Compound, Space group, Theory, Imaginary part of the dielectric function at 633 nm
PdNiGa₃Al₃Sr₄Ba₄, P3̄m1, ML-r²SCAN, 14.0
Ca-Ni-Zn compound Ca₄Ni₃Zn, Pmm2, ML-r²SCAN, 14.2
magnesium indium telluride MgIn₅Te₈, C2, ML-r2SCAN+rVV10, 2.3
calcium nickel rhodium arsenide Ca₃Ni₂Rh₂As₄, P3̄m1, ML-r²SCAN, 10.1
Sm-Ga-Pt-Au compound Sm₂Ga₂PtAu, C2/m, ML-r²SCAN, 15.4
Mg3RhPd, Cmcm, ML-r²SCAN, 13.5
hafnium copper germanide Hf₃Cu₈Ge, R3m, ML-r²SCAN, 24.5
PdSrGe₂Si, I4mm, ML-r²SCAN, 12.1
Y-Pd-Au compound YPd₄Au, Cmmm, ML-r²SCAN, 21.5
calcium scandium iridium germanide Ca₂ScIr₄Ge₃, P4̄m2, ML-r²SCAN, 15.9
Na₈As₃NHf₄, R3̄m, ML-r2SCAN+rVV10, 7.4
Ti5Ga4V, P4/mmm, ML-r²SCAN, 21.0